Estimated by a model fitted to DFT

crystal; method; remark; work per unit area to separate the interface into two free surfaces [J m⁻²]
molybdenum phosphide (10-10) (P-6m2)/pentatungsten trisilicide (100) (I4/mcm); ML-predicted r²SCAN+rVV10; -; 2.4
Bi₄Se₃(0001) (R-3m)/RuGa₂(001) (Fddd); ML-predicted r²SCAN+rVV10; this method failed a lab check: work of separation; 1
Fm-3m LaMg3(111) on R-3m RbLuO2(0001); ML-predicted r²SCAN+rVV10; this method failed a lab check: work of separation; 0.2
platinum manganese (110) (P4/mmm)/Nb₃Se₄(10-10) (P6₃/m); ML-predicted r²SCAN+rVV10; -; 1.7
P42/mnm TaO2(110) on P42/mnm IrO2(110); ML-predicted r²SCAN+rVV10; -; 2.7
lanthanum oxyselenide (0001) (P-3m1)/calcium chromate (100) (I4₁/amd); ML-predicted r²SCAN+rVV10; -; 0.9
niobium diselenide (0001) (P6₃/mmc)/NaTmS₂(10-14) (R-3m); ML-predicted r²SCAN+rVV10; this method failed a lab check: work of separation; 0.4
divanadium carbide (010) (Pbcn)/cesium lead chloride (110) (Pm-3m); ML-predicted r²SCAN+rVV10; this method failed a lab check: work of separation; 1.8
BaAg₅(10-10) (P6/mmm)/Sr₃P₄(110) (Fdd2); ML-predicted r²SCAN+rVV10; this method failed a lab check: work of separation; 1.1
alumina(01-12) (R-3c)/barium disilicate (100) (Pnma); ML-predicted r²SCAN+rVV10; -; 0.7
Y₂BiO₂(101) (I4/mmm)/titanium aluminide (001) (P4/mmm); ML-predicted r²SCAN+rVV10; -; 2.5
cesium fluoride (100) (Fm-3m)/germanium dioxide (100) (P4₂/mnm); ML-predicted r²SCAN+rVV10; -; 0.3